Properties predicted by machine learning for possibly hypothetical materials (not calculations).

compound	space group	case	method	remark	result
Ag(H) alloy at 800 K	-	-	ML-r2SCAN	-	grain boundary segregation free energy 0.01 eV
C30H37NO6	I41/a	-	ML-r2SCAN+rVV10, quasi-harmonic to first order	-	r2SCAN-calculated average linear thermal expansivity at T = 300 K 25.3 10⁻⁶/K
orthorhombic Ca2SiO4(010)/orthorhombic Rh2O3(100)	-	-	ML-r2SCAN+rVV10 with HSE06 band edges	-	ΔEv (Ca2SiO4 relative to Rh2O3) -1.46 eV
cubic V	Im-3m, no. 229	dilute Sb solute	ML-r2SCAN	-	ΔH_sol (elemental solute reference) -0.88 eV
orthorhombic Rb2AcReN4	Pmn21, no. 31	-	ML-r2SCAN	-	G-modulus 14.4 GPa
Sm3TiO7	Pm	-	ML-HSE06	4f levels left out	predicted band gap 2.75 eV
(001) tetragonal PrLi2Ga2 surface	I4/mmm, no. 139	-	ML-r2SCAN	-	surface energy γ 1.04 J m-2
a-Ba-Ge-As (38 at.% Ge and 17 at.% As, balance Ba)	-	-	ML-r2SCAN+rVV10	a learned potential made the glass	tensile modulus 31.5 GPa
tetragonal LaAu2Al4Si	P4/nmm, no. 129	-	ML-r2SCAN	-	Drude plasma frequency 4.16 eV
a-Se-Sb-Si-Al (23 at.% Sb, 23 at.% Si and 14 at.% Al, balance Se)	-	-	ML-r2SCAN+rVV10	a learned potential made the glass	gravimetric density 4.18 g/cm³
tetragonal GeCuCdAlSe4	I-4, no. 82	-	ML-r2SCAN+rVV10	-	K0 58 GPa
hexagonal Li2CoIn	P63/mmc, no. 194	-	ML-r2SCAN	-	G-modulus 23.2 GPa
cubic Ra2TmNbO6	Fm-3m, no. 225	W_{Nb}	ML-HSE06	further charges may be stable; 4f levels left out	(0/1-) acceptor level above the valence band 4.13 eV
CsCdIn3	I4mm	-	ML-r2SCAN+rVV10	-	G-modulus 15.7 GPa
hexagonal Dy3CuCaS7	P63, no. 173	-	ML-r2SCAN	-	εs 17.2
Zn(10-10)/ML WSe2 contact	-	-	ML-r2SCAN+rVV10	-	unrelaxed W_sep 0.40 J m-2
C12H11ClN4O	P-1	(001) surface	ML-r2SCAN	-	IP 5.59 eV
tetragonal NaAc4Be3HO10	I4/mmm, no. 139	-	ML-r2SCAN	-	formation energy -3.08 eV atom⁻¹
amorphous Si78Al15As7 oxide	-	-	ML-r2SCAN	a learned potential made the glass	zero-frequency dielectric constant 4.22
Pb(001) on top of Sr-ended SrHfO3(010)	-	-	ML-r2SCAN+rVV10	this method failed a lab check	W_sep 0.49 J m-2
(001) monoclinic NaScSiO4 surface	C2/m, no. 12	-	ML-r2SCAN	-	IP 6.28 eV
bilayer CaI2(H2O)2	-	-	ML-r2SCAN+rVV10	this method failed a lab check	work of separation W_sep 0.326 J m-2
triclinic AlF	P1, no. 1	-	ML-HSE06	-	predicted band gap 0.12 eV
tetragonal PrOBr(001)/cubic GaAs(100) interface, lattice match 2	-	-	ML-r2SCAN+rVV10	this method failed a lab check	W_sep 0.37 J m-2
tetragonal BaK2S2	I41/amd, no. 141	-	ML-r2SCAN+rVV10	-	hole effective mass mp* 2.43 m_e
monoclinic AlZnCuAg4	P21/m, no. 11	-	ML-PBEsol	-	formation energy -0.04 eV atom⁻¹
orthorhombic UGeSe3	Pnma, no. 62	-	ML-GW (G0W0@r2SCAN)	-	predicted band gap 0.92 eV
amorphous phosphorus titanium aluminum oxide (Ti/(P+Ti+Al) = 0.19, Al/(P+Ti+Al) = 0.15)	-	-	ML-r2SCAN	a learned potential made the glass	zero-frequency dielectric constant 6.84
monoclinic Cu3Si	C2/m, no. 12	Cu and Si on each other's sites, charge: 0	ML-r2SCAN	-	formation energy of a pair of neighbouring anti-site defects 0.45 eV
BaZn6O7	P21	-	ML-r2SCAN	-	high-frequency dielectric constant ε∞ (r2SCAN) 4.19
Ir(001) on top of Al-ended Ti2AlC(0001)	-	-	ML-r2SCAN+rVV10	this method failed a lab check	W_sep 5.48 J m-2
(10-1) triclinic Co7Ga12 surface	P-1, no. 2	-	ML-PBEsol	-	work function Φ 4.40 eV